Surrogate-model predictions

We ran estimated HSE06 on the Cu interstitial adjacent to a Mo-on-Al substitution in sapphire (Al2O3) (remark: shallow levels aren't counted) and found that its trap level Et − Ev (0/+) is 5.5 eV.

We ran ML-estimated HSE06 on the Ga self-interstitial adjacent to a Fe-on-In substitution in CuAu-I ordered InGaAs2 (ordered mixed crystal) (remark: shallow levels aren't counted) and found that its trap level Et − Ev (0/2+) is 0.46 eV.

When interstitial H next to interstitial Ni in wurtzite AlN (P63mc) is calculated with ML-predicted HSE06, the Eb ((H_i–Ni_i)^+ formed from H_i^+ + Ni_i^0, positive means attraction) is 0.71 eV.

When a Ta-on-Al substitution adjacent to a Sr-on-La substitution in rhombohedral perovskite LaAlO3 is calculated with ML-HSE06, the Eb (EF = Ev + Eg/2, positive means attraction) is 0.39 eV.